All values below are estimates from a machine-learned model of what the named method would give, not calculations or measurements. Some random noise has been added.

The surrogate r2SCAN number for the minimum segregation energy (interface minus semiconductor interior, at the most favourable site) of Ti at an interstitial site at the interface that Si(110) forms with Zr5Ge3 (remark: an idealized interface) is about -2.62 eV.
According to surrogate r2SCAN+rVV10, the work of separation (relaxed, with the impurity staying on whichever surface gives the lower energy) for the Pb(111)/Si-ended RuSi(111) (caesium chloride structure) interface after the addition of Mg at an areal density of 8.8 nm^-2 (remark: this method has passed no lab check, and failed one on pairs that react) equals 1.4 J/m².
The value we adopt for the surrogate r2SCAN segregation energy (negative when the best interface site is more stable than a site inside the semiconductor) of Ga on the Si sublattice at the buried interface of Yb-covered Si(001) (remark: an idealized interface) is -1.55 eV.
For the defect-pair binding energy (all species neutral, positive for attraction) of 3C-SiC containing As at a site normally held by Si and vanadium on the Si sublattice as nearest neighbours, surrogate HSE06 yields 0.94 eV.
With exchange and correlation described by surrogate r2SCAN+rVV10, the relaxed adhesion energy (work per area to split the interface, minimized over which surface keeps the impurity) for the Co(0001)/Ti-ended Mn5Si3-type Ti5Si3(0001) interface after the addition of Cl at 12.5 atoms per nm² (remark: this method has passed no lab check, and failed one on pairs that react) is 1.11 J/m².
Here the relaxed adhesion energy (work per area to split the interface, minimized over which surface keeps the impurity) for the interface between Ta(110) and baddeleyite-type HfO2(-111) containing 4.6 F atoms per square nanometre (remark: not checked against measurements) is given by surrogate r2SCAN as about 1.1 J/m2.
Question: For a layer of Ag(111) on a substrate of Zr-ended aluminium diboride-type ZrB2(0001) with 3.3e14 N atoms per square centimetre sandwiched between them (remark: this method has passed no lab check, and failed one on pairs that react), what is the work of separation in surrogate r2SCAN+rVV10? Answer: 2.5 J/m².
The pair binding strength (energy by which the neutral pair lies below its separate neutral constituents) that surrogate HSE06 assigns to a single Al interstitial as a nearest neighbour of the Si_In substitutional defect in zinc-blende InP is about 0.20 eV.
For the Al_i defect at the interface of TaB2 (AlB2 type) on SiGe(110) (remark: an idealized interface), the segregation energy per dopant atom at the surrogate r2SCAN level of theory is about -2.4 eV.
Estimated binding energy (drop in energy from two distant neutral defects to one neutral pair) for a complex of an interstitial Pt atom and N at an interstitial site at nearest-neighbour separation in silicon (surrogate HSE06): 1.96 eV.
What does surrogate r2SCAN give for the bulk-to-interface segregation energy of substitutional Mg at the plane of contact between Y5Ge3 and Si(001) (remark: an idealized interface)? -2.9 eV.
